PdGa on a Cd₂SeTe(001) substrate; ML-r²SCAN with HSE06 band edges (remark: this method failed a lab check); Schottky barrier height for electrons: 0.10 eV
Er₅Si₃ on a Si(100) substrate, with Hf segregation; ML-r²SCAN with HSE06 band edges (remark: this method failed a lab check; 4f levels left out); Schottky barrier height for electrons: 0.20 eV
TiNi on a SiGe(110) substrate; ML-r²SCAN with HSE06 band edges (remark: this method failed a lab check); Schottky barrier height for electrons: 0.54 eV
LaPd₅ on a GaAs(100) substrate; ML-r²SCAN with HSE06 band edges (remark: this method failed a lab check); Schottky barrier height for electrons: 0.68 eV
PtGe₂ on an AlGaN₂(0001) substrate; ML-r²SCAN with HSE06 band edges (remark: this method failed a lab check); Schottky barrier height for electrons: 1.95 eV
NiB on a H-terminated diamond(111) substrate; ML-r²SCAN with HSE06 band edges (remark: this method failed a lab check); Schottky barrier height for electrons: 4.72 eV
HfSi₂ on an AlGaN₂(0001̄) substrate; ML-r²SCAN with HSE06 band edges (remark: this method failed a lab check); Schottky barrier height for electrons: 1.89 eV
NbIr₃ on a 3C-SiC(110) substrate; ML-r²SCAN with HSE06 band edges (remark: this method failed a lab check); Schottky barrier height for electrons: 0.76 eV
Ca on a 4H-SiC(0001̄) substrate; ML-r²SCAN with HSE06 band edges (remark: this method failed a lab check); Schottky barrier height for electrons: 2.58 eV
ScCu on AlP(001); ML-r²SCAN with HSE06 band edges (remark: this method failed a lab check); Schottky barrier height for electrons: 0.26 eV
Pd₅B₂ on an AlGaAs₂(110) substrate; ML-r²SCAN with HSE06 band edges (remark: this method failed a lab check); Schottky barrier height for electrons: 0.95 eV
TiB on a GaN(101̄0) substrate; ML-r²SCAN with HSE06 band edges (remark: this method failed a lab check); Schottky barrier height for electrons: 0.71 eV
Ti₃Cu₄ on a c-BN(001) substrate; ML-r²SCAN with HSE06 band edges (remark: this method failed a lab check); Schottky barrier height for electrons: 3.10 eV
Ca₂N on an AlGaN₂(0001̄) substrate; ML-r²SCAN with HSE06 band edges (remark: this method failed a lab check); Schottky barrier height for electrons: 2.66 eV
Rh₂Sn on a Si(100) substrate; ML-r²SCAN with HSE06 band edges (remark: this method failed a lab check); Schottky barrier height for electrons: 0.64 eV
V₃Sb on a SiGe(100) substrate; ML-r²SCAN with HSE06 band edges (remark: this method failed a lab check); Schottky barrier height for electrons: 0.64 eV
CaPb3 on InAlAs2(001); ML-r²SCAN with HSE06 band edges (remark: this method failed a lab check); Schottky barrier height for electrons: 0.35 eV
MnCoSi on a β-Ga₂O₃(100) substrate; ML-r²SCAN with HSE06 band edges (remark: this method failed a lab check); Schottky barrier height for electrons: 0.30 eV
Be₄B on a 3C-SiC(100) substrate; ML-r²SCAN with HSE06 band edges (remark: this method failed a lab check); Schottky barrier height for electrons: 0.20 eV
HfNi₂Ga on a β-Ga₂O₃(100) substrate; ML-r²SCAN with HSE06 band edges (remark: this method failed a lab check); Schottky barrier height for electrons: 0.08 eV
MoIr₃ on a 4H-SiC(0001̄) substrate; ML-r²SCAN with HSE06 band edges (remark: this method failed a lab check); Schottky barrier height for electrons: 1.06 eV
TaB on an AlAs(001) substrate; ML-r²SCAN with HSE06 band edges (remark: this method failed a lab check); Schottky barrier height for electrons: 0.92 eV
Hf5Si3 on O-terminated diamond(001); ML-r²SCAN with HSE06 band edges (remark: this method failed a lab check); Schottky barrier height for electrons: 2.95 eV
GdSi₂ on a BAs(001) substrate; ML-r²SCAN with HSE06 band edges (remark: this method failed a lab check; 4f levels left out); Schottky barrier height for electrons: 1.30 eV
Be on a H-terminated diamond(100) substrate; ML-r²SCAN with HSE06 band edges (remark: this method failed a lab check); Schottky barrier height for electrons: 4.91 eV
V₂AlC on a Ge(110) substrate; ML-r²SCAN with HSE06 band edges (remark: this method failed a lab check); Schottky barrier height for electrons: 0.44 eV
YPb₃ on an AlN(101̄0) substrate; ML-r²SCAN with HSE06 band edges (remark: this method failed a lab check); Schottky barrier height for electrons: 2.36 eV
VSn₂ on a c-BN(110) substrate; ML-r²SCAN with HSE06 band edges (remark: this method failed a lab check); Schottky barrier height for electrons: 2.59 eV
TaRh3 on BeTe(110); ML-r²SCAN with HSE06 band edges (remark: this method failed a lab check); Schottky barrier height for electrons: 1.78 eV
Zr₅Si₃ on a CdZnTe₂(110) substrate; ML-r²SCAN with HSE06 band edges (remark: this method failed a lab check); Schottky barrier height for electrons: 0.40 eV
Y5Ge3 on InP(001); ML-r²SCAN with HSE06 band edges (remark: this method failed a lab check); Schottky barrier height for electrons: 0.11 eV
NiB on Si(111); ML-r²SCAN with HSE06 band edges (remark: this method failed a lab check); Schottky barrier height for electrons: 0.59 eV